Surrogate-model predictions

When Ti on Hf's site next to W on Hf's site in monoclinic HfO2 in P21/c is calculated with estimated HSE06 (remark: shallow levels aren't counted), the +2/+1 thermodynamic level (from VBM) is 2.9 eV.